Neural-network predictions for real and hypothetical materials (not simulated directly)

According to ML-r²SCAN, tetragonal Au$_7$AgMg$_2$ (P$\bar{4}$m2, No. 115) has a reflectance (633 nm) of 83.9 %.

At the ML-r²SCAN level, LaIr3RhO (Immm) shows a size of the spin polarisation at Fermi level of 2.3 %.

According to ML-r2SCAN+rVV10, Cd(0001) on YF3(111) (β-YF3 structure) has a spacing of 2.37 Å.

According to ML-r2SCAN with HSE06 band edges, a samarium-for-strontium substitution (Sm$_{\mathrm{Sr}}$) in double perovskite NbDySr$_2$O$_6$ (at the chemical potential limit most favorable to the defect) (remark: further charges may be stable) has a formation energy with Fermi level at valence band top (charge -1) of 5.82 eV.

At the ML-r2SCAN shifted to the HSE06 gap level, hexagonal Cr$_9$Ag$_3$O$_2$S$_{13}$ (P$\bar{6}$, No. 174) shows a Abbe number of 7.8.

At the ML-r²SCAN level, monoclinic Mn$_2$Hf$_2$N$_3$ (C2/m, No. 12) shows a hydrostatic bulk modulus of 193 GPa.

According to ML-r²SCAN, monoclinic Ga$_3$Fe$_2$Sr (C2/m, No. 12) has a reflectance (450 nm) of 49.9 %.

According to ML-r²SCAN, MgZr2Rh4Sn (R-3m) has an interband ε2 (0.5 eV) of 46.

According to ML-r2SCAN+U, rhombohedral NiSnF$_6$ (R$\bar{3}$, No. 148) has a distance to the next conduction band of its spin of 1.25 eV.

At the ML-r2SCAN+U level, Ca6Ni5O15 (P21) shows a lead of parallel spins over the best other order of -1 meV per magnetic atom.

According to ML-r²SCAN, cubic CdLaCaGe (F$\bar{4}$3m, No. 216) has a wavelength (dip in reflectance) of 686 nm.

According to ML-r²SCAN, monoclinic Er$_9$Y$_6$La$_2$Ac$_3$Se$_{12}$S$_{18}$ (P2$_1$/m, No. 11) (at a temperature of 300 K) has a frequency below which heat is carried (50%) of 38.7 cm-1.

According to ML-r2SCAN+rVV10, orthorhombic FeTi$_2$Sc$_4$SrS$_{12}$ (Pnna, No. 52) (at a temperature of 300 K) has a median free path (heat carriers) of 14.2 nm.

At the ML-r2SCAN+rVV10 level, triclinic IrZn$_3$Cd$_8$Te$_{12}$ (P1, No. 1) (at a temperature of 300 K) shows an isochoric heat capacity of 1.26 MJ/(m³ K).

According to ML-r2SCAN+rVV10, rhombohedral Hf$_2$Y$_6$Rb$_3$Cs$_3$S$_{16}$ (R$\bar{3}$m, No. 166) has an electron density of states mass of 1.03 m_e.

At the ML-r²SCAN level, orthorhombic Pd$_{16}$V$_3$UPu$_4$Sr$_8$ (Pmmm, No. 47) shows a cohesive energy of 4.13 eV/atom.

According to ML-r²SCAN, orthorhombic Rh$_5$TaSc$_6$ (Immm, No. 71) has a lowest plasma frequency of 3.04 eV.

According to ML-r²SCAN, BaRhPt2 (P4/mmm) has a sunlight absorbed by an opaque piece of 38.8 %.

At the ML-r²SCAN level, Cu4NiSn4 (P-31m) shows a rms Fermi velocity of 9.3 ×10⁵ m/s.

According to ML-r²SCAN, orthorhombic SnCoLiO$_4$ (Imma, No. 74) has a hole polaron binding of 223 meV.

According to ML-r²SCAN, hexagonal Ca$_3$Ba$_2$As$_5$Si$_5$ (P$\bar{6}$m2, No. 187) has a width of hyperbolic range of 0.340 eV.

At the ML-r²SCAN level, tetragonal Be$_{12}$Ta (I4/mmm, No. 139) shows a states at Fermi level with spin-orbit coupling of 0.181 per eV per atom.

According to ML-r2SCAN+rVV10, orthorhombic Sc$_2$CaTe$_4$ (Pnma, No. 62) has a formation energy with spin-orbit coupling of -1.57 eV/atom.

At the ML-r²SCAN level, Nd3WO6(BiO3) (Pnma) (at 300 K) shows a tunnelling percent of conductivity of 20.8.

According to ML-r²SCAN, cubic Sn$_3$SrRa$_4$O$_{12}$ (Im$\bar{3}$m, No. 229) has a cohesive energy with spin-orbit coupling of 4.85 eV/atom.

According to ML-r2SCAN+rVV10, monoclinic HfYCa$_2$As$_4$ (P2/m, No. 10) has an interband ε2 (3 eV) of 5.04.

At the ML-r2SCAN+rVV10 level, the FeSi-type CoSi (001)/Zn (0001) interface (remark: this method failed a lab check) shows a contact angle of 0 degrees.

At the ML-r²SCAN level, orthorhombic Ti$_2$As$_3$PdRh (Cmmm, No. 65) shows a highest plasma frequency of 2.95 eV.

According to ML-r²SCAN, orthorhombic Ti$_2$Sr$_3$O$_7$ (Fmm2, No. 42) has a largest harvesting figure of 24.81 GPa.

At the ML-r2SCAN shifted to the HSE06 gap level, monoclinic Ge$_5$P$_{12}$Se$_5$ (Pm, No. 6) shows a refractive index at long wavelengths of 3.28.

At the ML-r²SCAN level, monoclinic Ru$_2$In$_3$Nb$_7$Hf$_6$ (P2/m, No. 10) shows an interband ε2 (0.5 eV) of 84.

According to ML-r²SCAN, cubic CeHf$_3$C$_4$ (Pm$\bar{3}$m, No. 221) has a permittivity at 633 nm (ε1) of 3.6.